Surrogate-model predictions

We ran ML-r²SCAN+rVV10 on P63/mcm Nb5N6(0001) on P63/mmc Nb4AlC3(0001) and found that its work of separation is 2.25 J/m2. We ran ML-r²SCAN+rVV10 on a film of hexagonal WC(101̄1) on monoclinic HgCdO₂(111̄) (remark: this method failed a lab check: work of separation) and found that its work of separation is 2.92 J/m2. When Pm-3m TmIn3(110) on P63/mmc Zr(10-10) is calculated with ML-r²SCAN+rVV10, the work of separation is 2.72 J/m2. When C2/m As2Te3(001) on P4/nmm SnO(001) is calculated with ML-r²SCAN+rVV10, the work of separation is 0.32 J/m2. When RuB₂(110) covered by NiAl(110) is calculated with ML-r²SCAN+rVV10 (remark: this method has passed no lab check, and failed one on pairs that react), the work of separation is 3.49 J/m2. We ran ML-r²SCAN+rVV10 on a film of rhombohedral TlSbTe₂(0001) on hexagonal WSe₂(0001) and found that its work of separation is 0.25 J/m2. When a film of trigonal La₂O₂S(0001) on rock-salt TmN(100) is calculated with ML-r²SCAN+rVV10, the work of separation is 0.91 J/m2. When a film of fcc Al(100) on cubic Mo₃Ge(100) is calculated with ML-r²SCAN+rVV10, the work of separation is 3.85 J/m2. We ran ML-r²SCAN+rVV10 on a film of body-centered tetragonal In(110) on tetragonal TiAl₃(112) and found that its work of separation is 1.63 J/m2. When ZnF₂(100) covered by CoAl(110) is calculated with ML-r²SCAN+rVV10 (remark: this method has passed no lab check, and failed one on pairs that react), the work of separation is 0.9 J/m2. When a film of tetragonal ZnP₂(001) on cubic Ge(100) is calculated with ML-r²SCAN+rVV10, the work of separation is 0.9 J/m2. When a film of tetragonal InGaSb₂(112) [zincblende (110)] on cubic Mg₂Ge(110) is calculated with ML-r²SCAN+rVV10, the work of separation is 1.39 J/m2. We ran ML-r²SCAN+rVV10 on a film of rhombohedral LiPb(011̄2) on SiO₂(100) [I4̄2d] (remark: this method failed a lab check: work of separation) and found that its work of separation is 1.83 J/m2. We ran ML-r²SCAN+rVV10 on a film of hexagonal PtSb(101̄1) on orthorhombic V₃B₄(110) and found that its work of separation is 3.28 J/m2. When a film of hexagonal Ru(0001) on rock-salt InTe(111) is calculated with ML-r²SCAN+rVV10, the work of separation is 2.11 J/m2. When a film of CsCl-type NdCd(100) on MAX-phase Ti₂AlN(101̄0) is calculated with ML-r²SCAN+rVV10, the work of separation is 1.94 J/m2. We ran ML-r²SCAN+rVV10 on P63/mmc La(0001) on P21/c BaO2H2(001) (remark: this method failed a lab check: work of separation) and found that its work of separation is 1.04 J/m2. We ran ML-r²SCAN+rVV10 on a film of orthorhombic perovskite NaMgF₃(001) on orthorhombic BaSiN₂(010) and found that its work of separation is 0.46 J/m2. We ran ML-r²SCAN+rVV10 on a film of tetragonal NbAs(001) on monoclinic ScTaO₄(010) (remark: this method failed a lab check: work of separation) and found that its work of separation is 2.4 J/m2. We ran ML-r²SCAN+rVV10 on a film of cubic ScPd₃(100) on pyrite-type PdSb₂(100) and found that its work of separation is 2.47 J/m2. We ran ML-r²SCAN+rVV10 on a film of tetragonal Y₂BiO₂(101) on hexagonal PrBr₃(101̄0) (remark: this method failed a lab check: work of separation) and found that its work of separation is 0.6 J/m2. We ran ML-r²SCAN+rVV10 on a film of cubic La(110) on orthorhombic Y₃TaO₇(100) (remark: this method failed a lab check: work of separation) and found that its work of separation is 1.84 J/m2. When Fm-3m Ba2MgWO6(100) on R-3c Al2O3(0001) is calculated with ML-r²SCAN+rVV10, the work of separation is 2.23 J/m2. We ran ML-r²SCAN+rVV10 on a film of trigonal Sb₂Te(0001) on hexagonal YCu₅(0001) and found that its work of separation is 1.48 J/m2. We ran ML-r²SCAN+rVV10 on Ti-terminated Ti₃AlC₂(0001) covered by Rh(111) (remark: this method has passed no lab check, and failed one on pairs that react) and found that its work of separation is 5.96 J/m2. We ran ML-r²SCAN+rVV10 on I4/mmm ZrAl3(001) on Fm-3m Co2FeAl(100) and found that its work of separation is 5.61 J/m2. We ran ML-r²SCAN+rVV10 on a film of hexagonal LiPd(101̄1) on tetragonal GeO₂(100) (remark: this method failed a lab check: work of separation) and found that its work of separation is 1.59 J/m2. When a film of tetragonal NbAs(101) on trigonal MgBe₂N₂(0001) is calculated with ML-r²SCAN+rVV10 (remark: this method failed a lab check: work of separation), the work of separation is 0.55 J/m2. When a film of hexagonal TiB₂(0001) on tetragonal CoSn₂(100) is calculated with ML-r²SCAN+rVV10, the work of separation is 3.08 J/m2. When P6/mmm MgB2(10-11) on F-43m InSb(110) is calculated with ML-r²SCAN+rVV10 (remark: this method failed a lab check: work of separation), the work of separation is 0.97 J/m2. We ran ML-r²SCAN+rVV10 on YAlO₃(010) covered by Ni(111) (remark: this method failed a lab check: a work of adhesion's change between two substrates) and found that its work of separation is 2.12 J/m2. When F-43m AgI(110) on Pm-3m SrTiO3(110) is calculated with ML-r²SCAN+rVV10, the work of separation is 0.41 J/m2.